Surrogate-model predictions

RbHoSe2(10-14) covered by AlF3(0001) was studied in ML-r2SCAN+rVV10, where its work of separation equals 0.57 J m-2.

Within ML-r2SCAN+rVV10, hexagonal CdS(10-10) covered by Pt2Ge3(001) (remark: this method failed a lab check: work of separation) is found to have a work of separation of 0.94 J m-2.

Ta5B6(010) covered by Rh2P(110) was studied in ML-r2SCAN+rVV10, where its work of separation equals 4.23 J m-2.

P4/mbm Hf3Si2(110) on R-3 Mo3Te4(01-12) was studied in ML-r2SCAN+rVV10, where its work of separation equals 2.33 J m-2.

TiTc(110) covered by HfN(100) was studied in ML-r2SCAN+rVV10, where its work of separation equals 3.47 J m-2.

Ag2F(10-10) covered by VIr3(110) was studied in ML-r2SCAN+rVV10, where its work of separation equals 2.52 J m-2.

a film of Rh(001) on B-ended Mo2B(001) (CuAl2 type) was studied in ML-r2SCAN+rVV10 (remark: this method has passed no lab check, and failed one on pairs that react), where its work of separation equals 5.4 J m-2.

I4/mcm TlInSe2(211) on Fm-3m SrF2(110) was studied in ML-r2SCAN+rVV10, where its work of separation equals 0.41 J m-2.

Within ML-r2SCAN+rVV10, Cu2CdSiS4(010) covered by cubic NbN(100) (remark: this method failed a lab check: work of separation) is found to have a work of separation of 0.87 J m-2.

P-3c1 Mg4Nb2O9(0001) on Fm-3m CeO2(111) was studied in ML-r2SCAN+rVV10, where its work of separation equals 0.93 J m-2.

Within ML-r2SCAN+rVV10, ScPtSb(110) covered by Mo2N(101) (remark: this method failed a lab check: work of separation) is found to have a work of separation of 3.14 J m-2.

I4/mmm TiAl3(101) on P63/mmc BN(0001) was studied in ML-r2SCAN+rVV10 (remark: this method failed a lab check: work of separation), where its work of separation equals 0.5 J m-2.